triclinic C₂₆H₂₄Cl₆Ga₂Se₂ (P-1); ML-r2SCAN+SOC; conduction spin splitting coefficient α: 0.0000 eV Å
monoclinic Fr₃PuCl₆ (C2/m); ML-r2SCAN+rVV10; estimated band gap with spin-orbit coupling: 1.01 eV
Cr3S2F6 (P-1); ML-r2SCAN+U; estimated gap slope with log volume: 0.17 eV
orthorhombic Na₂ZnSiS₄ (Pmn2₁); ML-r2SCANh, of the electrons alone, at long wavelengths; refractive index: 1.98
monoclinic Sr₂BaUO₆ (P2₁/c); ML-r²SCAN; elastic constant (C11): 137 GPa
monoclinic BaMoF₇ (P2₁/m); ML-r2SCAN+U shifted to the HSE06 gap; onset of direct absorption at 1 per μm: 3.65 eV
tetragonal Sc₄Co₃In (P4/mmm); ML-r²SCAN; reflectance (633 nm): 43.1 %
O18H12Sn6NiS4 (P-1); ML-r2SCAN+rVV10; elastic constant (C12): 20 GPa
monoclinic K₂Ca₃F₈ (C2/m); ML-r2SCAN shifted to the HSE06 gap; estimated onset above band gap: 0.124 eV
cubic La₄AgIn₁₂ (Im-3m); ML-r²SCAN; reflectance (550 nm): 69.4 %
hexagonal Cs₂RbTaNb₂Te₆ (P6₃/mmc); ML-r2SCAN+SOC; valence spin splitting: 0.00 meV
Pb2YSbO6 (Fm-3m); ML-r2SCAN shifted to the HSE06 gap; refractive index at long wavelengths: 2.26